Predictions of a model fitted to DFT for known or invented materials (not calculations)

With ML-r2SCAN, we obtain for ZnBeTe2 (space group Pna21) a largest shear piezoelectric strain coefficient of 1.79 pC/N. Calculations on NaGa5S8 (space group P-42m) with ML-r2SCAN yield a largest shear piezoelectric strain coefficient of 8.2 pC/N. Calculations on germanium ditelluride (space group I-42d) with ML-r2SCAN+rVV10 and r2SCAN yield a largest shear piezoelectric strain coefficient of 11.7 pC/N. With ML-r2SCAN, we obtain for TiSnO4 (space group I41md) a largest shear piezoelectric strain coefficient of 3.9 pC/N. With ML-r2SCAN+rVV10 and r2SCAN, we obtain for Mg2SnGeAs4 (space group I-4) a largest shear piezoelectric strain coefficient of 2.86 pC/N. With ML-r2SCAN+U and HSE06, we obtain for V4O7F5 (space group P1) a largest shear piezoelectric strain coefficient of 39 pC/N. Calculations on Na2Sn2O3 (space group I213) with ML-r2SCAN yield a largest shear piezoelectric strain coefficient of 2.57 pC/N. With ML-r2SCAN and HSE06, we obtain for BiCu2AlS4 (space group I-42m) a largest shear piezoelectric strain coefficient of 47 pC/N. With ML-r2SCAN, we obtain for Ag4SeS (space group I41md) a largest shear piezoelectric strain coefficient of 11.5 pC/N. With ML-r2SCAN, we obtain for ZnBeS2 (space group I-42d) a largest shear piezoelectric strain coefficient of 0.94 pC/N. Calculations on PdCdFe4O8 (space group F-43m) with ML-r2SCAN+U and HSE06 yield a largest shear piezoelectric strain coefficient of 2.87 pC/N. With ML-r2SCAN, we obtain for Zn2InPN4 (space group I-4) a largest shear piezoelectric strain coefficient of 5.4 pC/N. With ML-r2SCAN, we obtain for Mn3CrCo17Se24S4 (space group F-43m) a largest shear piezoelectric strain coefficient of 4.0 pC/N. Calculations on Sr2Ca2BiSbO (space group I4mm) with ML-r2SCAN+rVV10 and r2SCAN yield a largest shear piezoelectric strain coefficient of 6.1 pC/N. Calculations on Ge3B7O13I (space group F-43c) with ML-r2SCAN+U and HSE06 yield a largest shear piezoelectric strain coefficient of 11.4 pC/N. Calculations on BaRa2Zr3H6O6F12 (space group P1) with ML-r2SCAN yield a largest shear piezoelectric strain coefficient of 12.9 pC/N. Calculations on SrZrSi3O9 (space group P-6c2) with ML-r2SCAN yield a largest shear piezoelectric strain coefficient of 1.65 pC/N. With ML-r2SCAN+rVV10 and r2SCAN, we obtain for AgAl3P2Se2 (space group P-4m2) a largest shear piezoelectric strain coefficient of 2.46 pC/N. With ML-r2SCAN, we obtain for Al5C3P (space group P63mc) a largest shear piezoelectric strain coefficient of 0.87 pC/N. With ML-r2SCAN, we obtain for SbO2F (space group Cc) a largest shear piezoelectric strain coefficient of 7.8 pC/N. Calculations on Zn2TaN3 (space group Cmc21) with ML-r2SCAN yield a largest shear piezoelectric strain coefficient of 7.9 pC/N. Calculations on Al5C3N (space group P63mc) with ML-r2SCAN yield a largest shear piezoelectric strain coefficient of 1.11 pC/N. Calculations on Zn4SSe3 (space group P21) with ML-r2SCAN+rVV10 and r2SCAN yield a largest shear piezoelectric strain coefficient of 1.12 pC/N.